Calculated results with some random noise added

Within approximate r2SCAN, the +5 state of diffusing P interstitials in GeO2 (space group P42/mnm) (rutile) (remark: r2SCAN's barrier changed by +0.40 eV from the smaller supercell to the larger, so it may not be converged in the cell's size) is found to have a migration enthalpy (along [0 0 1]) of 1.94 eV. Within approximate r2SCAN, diffusing Zn interstitials in charge state +2 in InGaAs2 (ordered zinc-blende) is found to have a migration barrier (within the (0 0 1) plane) of 0.52 eV. Within approximate r2SCAN, mobile interstitial Ca [+2] in Al2O3 (space group R-3c) (corundum) is found to have a migration barrier (in all three dimensions) of 3.14 eV. Mobile interstitial Ni with charge 0 in wurtzite AlN was studied in approximate r2SCAN, where its energy barrier for diffusion (excluding formation) (within the (0 0 1) plane) equals 1.27 eV. Within approximate HSE06, Br in interstitial configuration carrying total charge +1 in zinc-blende BAs is found to have a rate-limiting migration barrier (in all three dimensions) of 1.39 eV. Ni_Zn + V_Zn complex carrying total charge -2 in zinc-blende ZnSe (unpaired electrons: 2) was studied in approximate r2SCAN, where its kinetic barrier to long-range diffusion (in all three dimensions) equals 1.35 eV. Interstitial Pt with charge 0 in GaAs (zinc-blende) was studied in approximate r2SCAN, where its rate-limiting migration barrier (in all three dimensions) equals 0.51 eV. Within approximate r2SCAN, N(i) in the -1 charge state in SiGe (ordered zinc-blende) is found to have a rate-limiting migration barrier (in all three dimensions) of 1.1 eV. Within approximate r2SCAN, substitutional Sn on the Ru sublattice diffusing with a Ru vacancy in Ru (hcp) is found to have a kinetic barrier to long-range diffusion (at least along [1 0 0]) of 2.42 eV. Diffusing Fe interstitials in charge state +3 in Y3Al5O12 (garnet, unpaired electrons: 5) was studied in approximate HSE06, where its activation energy for migration (in all three dimensions) equals 0.54 eV. Within approximate r2SCAN, Ga migration by the vacancy mechanism in In2O3 (space group Ia-3) (bixbyite, on In's site, paired with a vacancy of In, charge -3) is found to have a migration barrier (in all three dimensions) of 1.67 eV. Zr_i in the +4 charge state in InGaZnO4 (space group P2/m) (ordered crystalline) was studied in approximate r2SCAN (remark: In r2SCAN a form with the displaced host atom further from the guest, or the host further rearranged, lies up to 0.9 eV below the lowest compact form), where its activation energy for migration (along [0 1 0]) equals 1.05 eV. Cl atom at an interstitial site with charge +1 in diamond was studied in approximate r2SCAN, where its energy barrier for diffusion (excluding formation) (in all three dimensions) equals 0.51 eV. The interstitial Hf atom [+4] in MgO (space group Fm-3m) (rock-salt) was studied in approximate HSE06 (remark: 1 of the search's elastic bands or relaxations gave no result, which could hide a lower path; r2SCAN's barrier changed by +1.18 eV from the smaller supercell to the larger, so it may not be converged in the cell's size; In r2SCAN another form that isn't compact lies up to 0.4 eV below the one that the barrier counts from), where its long-range migration barrier (in all three dimensions) equals 3.8 eV. Interstitial vanadium diffusion in Si₂N₂O (space group Cmc2₁) (orthorhombic, +2 charge state, unpaired electrons: 3) was studied in approximate r²SCAN, where its energy barrier for migration along [0 0 1] equals 0.58 eV. Within approximate HSE06, Sn migration by the interstitial mechanism in AlAs (space group F-43m) (zinc-blende, charge +2) is found to have a diffusion barrier (in all three dimensions) of 1.18 eV. Within approximate r2SCAN, the interstitial Si atom carrying total charge +4 in BeO (wurtzite) (remark: In r2SCAN another form that isn't compact lies up to 0.5 eV below the one that the barrier counts from) is found to have a long-range migration barrier (within the (0 0 1) plane) of 2.21 eV. Mobile interstitial Ge with charge +2 in MoS2 (space group P63/mmc) (bulk 2H) was studied in approximate HSE06 (remark: r2SCAN's barrier changed by -0.16 eV from the smaller supercell to the larger, so it may not be converged in the cell's size), where its migration enthalpy (within the (0 0 1) plane) equals 1.01 eV. Within approximate HSE06, mobile interstitial Ge, q = +2 in BN (zinc-blende) is found to have a rate-limiting migration barrier (in all three dimensions) of 5.29 eV. The Mn_Al–V_Al complex in Al (space group Fm-3m) (fcc) was studied in approximate r2SCAN, where its migration enthalpy (in all three dimensions) equals 1.35 eV. Within approximate r2SCAN, Ru on the Ni site paired with a Ni vacancy in fluorite-type NiSi2 (remark: The final single points moved r2SCAN's barrier by +0.33 eV, so it depends on the k-points, or on which electronic state a run finds; In r2SCAN the search met a form with two or more host atoms on other elements' sites, 2.3 eV under the path's top; The r2SCAN search in 96 sites also met a path whose top is at only about 3.0 eV) is found to have a long-range migration barrier (in all three dimensions) of 4.43 eV. Within approximate HSE06, Si-site As with an adjacent Si vacancy [0] in Si (diamond-cubic, unpaired electrons: 1) is found to have a diffusion barrier (in all three dimensions) of 1.57 eV. Within approximate r2SCAN, Mg(Ti) diffusing via V(Ti) in rock-salt TiC (remark: The search reached its limit of time before it had tried every likely hop, so a lower path is likelier than usual; In r2SCAN the search met a form with two or more host atoms on other elements' sites, 3.7 eV under the path's top; The C atoms round a vacancy of Ti can bond to each other in many ways, of which a search meets only some) is found to have a migration energy (in all three dimensions) of 6.28 eV. Se hopping via vacancies in SiC (space group F-43m) (3C, on Si's site, paired with a vacancy of Si, charge +1, unpaired electrons: 1) was studied in approximate HSE06, where its energy barrier for diffusion (excluding formation) (in all three dimensions) equals 6.26 eV. Within approximate r2SCAN, interstitial He atoms in charge state 0 in polar orthorhombic HfO2 is found to have a rate-limiting migration barrier (along [0 0 1]) of 1.15 eV. F hopping via vacancies in ZrSiO4 (space group I41/amd) (zircon-type, on O's site, paired with a vacancy of O, charge +3) was studied in approximate HSE06 (remark: The r2SCAN search in 324 sites also met a path whose top is at only about 2.3 eV), where its energy barrier for diffusion (excluding formation) (in all three dimensions) equals 3.5 eV. Within approximate r2SCAN, diffusing Ta interstitials carrying total charge +5 in YF3 (orthorhombic) (remark: The lowest form's or the saddle's largest moves, in the smaller cell and then in HSE06, add up to over 0.8 Å, so HSE06's value is less sure) is found to have a rate-limiting migration barrier (along [0 1 0]) of 1.38 eV. Migration of interstitial silver in LiTaO3 (space group R3c) (rhombohedral, charge +1) was studied in approximate r2SCAN, where its diffusion barrier (in all three dimensions) equals 1.6 eV. Molybdenum migration by the interstitial mechanism in CaF2 (space group Fm-3m) (fluorite-type, charge +2) was studied in approximate HSE06 (remark: r2SCAN's barrier changed by -0.50 eV from the smaller supercell to the larger, so it may not be converged in the cell's size; The program warned of excitonic_instability at the lowest form or on the highest hop, so an electronic state may not be the lowest; At the highest saddle the closed shell isn't the lowest electronic state; If the spin changes on the way, to 2 unpaired electrons, the barrier in r2SCAN in the smaller cell could be as low as 3.77 eV; If the spin changes on the way, to 4 unpaired electrons, the barrier in r2SCAN could be as low as 2.74 eV; If the spin changes on the way, to 4 unpaired electrons, the barrier in HSE06 could be as low as 2.74 eV), where its kinetic barrier to long-range diffusion (in all three dimensions) equals 4.28 eV. The +1 state of Al(i) in GaSb (zinc-blende) was studied in approximate r2SCAN, where its migration enthalpy (in all three dimensions) equals 1.78 eV. P atom at an interstitial site, q = 0 in WSe2 (bulk 2H, unpaired electrons: 1) was studied in approximate r2SCAN, where its energy barrier for diffusion (excluding formation) (within the (0 0 1) plane) equals 1.88 eV. N(i) in Pt (fcc) was studied in approximate r2SCAN, where its long-range migration barrier (in all three dimensions) equals 1.85 eV.